| formula | symmetry | case | method | IP [eV] |
|---|---|---|---|---|
| TiTcFeSb (titanium technetium iron antimonide) | No. 216 | (110) surface, from the bulk band edges | ML-hybrid DFT (HSE06) | 4.2 |